Estimated by a model fitted to DFT

tetragonal CuAu(101) grown on rhombohedral HgIn(01-12) by estimated r2SCAN+rVV10 -> ideal work of separation 1.7 J/m2
cubic Ti3AlN(111) grown on orthorhombic Cr3C(010) by estimated r2SCAN+rVV10 -> ideal work of separation 5.2 J/m2
F-43m AlSb(100) on I-42d AgGaSe2(101) by estimated r2SCAN+rVV10 -> ideal work of separation 1.2 J/m2
cubic Cr(110) grown on W(110) [Pm-3n] by estimated r2SCAN+rVV10 -> ideal work of separation 4.6 J/m2